# A fitted model's guesses for materials that may not exist (not simulated directly)

crystal, symmetry, method, hole mass [m_e]
tetragonal NiVGd₂O₇, P4₁22, ML-r2SCAN+U, 3